ML-r2SCAN+rVV10 with HSE06 band edges predicts that tetragonal BaTiO3(100) contacted by Er(10-10) (remark: this method failed a lab check; 4f levels left out) has an n-type SBH of 0.04 eV. ML-DFT-r2SCAN gives amorphous H49Si28Mg23 oxynitride with 67% N (remark: a learned potential made the glass) a dielectric constant κ (static) of 7.9. ML-DFT-r2SCAN predicts that triclinic Cu4Ti2Zn [No. 2] has an E_f of -0.12 eV atom⁻¹. ML-DFT-r2SCAN gives orthorhombic LiO4PZn [No. 33] a low-frequency dielectric constant of 5.49. ML-r2SCAN+rVV10 gives bilayer ScOCl (remark: this method failed a lab check) a W_sep of 0.209 J/m². ML-DFT-r2SCAN predicts that tetragonal CCuLa2Ni [No. 123] has an intrinsic resistivity at 300 K of 34.1 μΩ·cm. ML-r2SCAN, with HSE06's ε∞ gives orthorhombic Al2O5V [No. 66] a low-frequency dielectric constant of 14.2. ML-r2SCAN+rVV10 gives orthorhombic InPSiSn [No. 31] (remark: without LO-TO splitting) a highest-frequency Γ mode without LO–TO splitting of 416 cm-1. ML-DFT-HSE06 gives N on O's site in Lu2O2(O2) [C2/m] (remark: further charges may be stable) a (0/−1) acceptor level above the valence band of 2.71 eV. ML-DFT-r2SCAN predicts that melt-quenched amorphous B9Ti22Zr69 (remark: a learned potential made the glass) has an energy of formation ΔEf of 0.06 eV atom⁻¹. ML-DFT-r2SCAN predicts that the (010) face of orthorhombic Ba3Ga2In3 [No. 63] has a surface energy of 0.35 J/m². ML-r2SCAN with hybrid band edges gives amorphous Hf0.6Ga0.4O1.31N0.33 on GaN (remark: a learned potential made the glass; this method failed a lab check) a conduction-edge offset (Hf0.6Ga0.4O1.31N0.33 relative to GaN) of 1.23 eV.